These calculated values have been blurred a little, so none is exact

## 4H-SiC (P63mc), interstitial N
approximate HSE06 results
remark: N_i can rearrange into a lower defect
(1+/0) defect level below the bottom of the conduction band: 2.36 eV